Surrogate-model predictions for materials that may not exist (not simulated directly).

| formula | symmetry | system | functional | remark | result |
|---|---|---|---|---|---|
| β-In0.5Ga1.5O3/β-Al1.5Ga0.5O3 on β-Al0.5In0.25Ga1.25O3(010) | - | - | an ML model of a dielectric-dependent hybrid + spin-orbit coupling | this method failed a lab check | hole barrier from the first layer into the second 0.19 eV |
| Ta2V2GeC | Pm-3 | - | ML-r²SCAN | - | bulk modulus 234 GPa |
| Ni(C5H3ON4)(N3)·H2O | P21/c | - | ML-r²SCAN+rVV10 | - | formation energy -0.12 eV per atom |
| Sr3B2Sb4Rh3 | I4mm | - | ML-r²SCAN+rVV10 | - | predicted band gap 0.00 eV |
| interface of Ge0.5Si0.5 with Ge0.84375Si0.15625, (001) orientation, at the in-plane lattice constant of Si0.6875Ge0.3125 | - | - | ML-HSE06 + spin-orbit coupling | this method failed a lab check | hole barrier from the first layer into the second -0.37 eV |
| ZrSnGeSe6 | P321 | - | ML-HSE | - | electronic permittivity 8.8 |
| Ta3N5 | Cmcm | neutral missing N atom (v_N), μ_N at the N-rich limit | ML-r²SCAN | - | formation energy 2.89 eV |
| interface of Sr0.5Ba0.5TiO3 with BaTi0.75Hf0.25O3, (001) orientation, at the in-plane lattice constant of SrTiO3 | - | - | an ML model of a dielectric-dependent hybrid + spin-orbit coupling | this method failed a lab check | electron barrier from the first layer into the second -0.13 eV |
| HfGa2/4H-SiC(000-1) Schottky contact | - | - | ML-r²SCAN with HSE06 band edges | this method failed a lab check | electron barrier 1.50 eV |
| TiMoZn2Si2 | Pmma | - | ML-r²SCAN | - | formation energy -0.34 eV per atom |
| Pm-3m CsPbF3(110) on P42/mnm SnO2(110) | - | - | ML-r²SCAN+rVV10 with HSE06 band edges | - | valence offset (film less substrate) 2.25 eV |
| Sr3Mn2ScO9 | P-3m1 | - | ML-r²SCAN+U | - | predicted band gap 0.00 eV |
| Rb2AgErBr6 | Fm-3m | (221) surface plane | ML-r²SCAN+rVV10 | - | surface energy 0.27 J/m² |
| AcAlN2 | P212121 | - | ML-r²SCAN | - | mean linear thermal expansion at 300 K 7.0 ppm/K |
| amorphous Y5Sb75Se20 | - | - | ML-r²SCAN with HSE06's shift | a learned potential made the glass; this method failed a lab check | predicted Tauc gap 0.36 eV |
| Pd4SbAs3 | P-3m1 | - | ML-GGA-PBEsol | - | bulk modulus 132 GPa |